Estimates for ideal, clean interfaces

| crystal | functional | work of separation [J/m²] |
|---|---|---|
| Pm-3m TbMg(100) on Pm-3m TmAu(100) | ML-r²SCAN+rVV10 | 2.77 |
| tetragonal ZrO2 (101) on top of trigonal HfSe2 (0001) | ML-r²SCAN+rVV10 | 0.48 |